Machine-learning estimates, not calculations

strontium hydride (011) [Pnma] on top of silicon triboride (010) [Imma] was studied in estimated r2SCAN+rVV10, where its work of separation W_sep equals 1.68 J/m^2.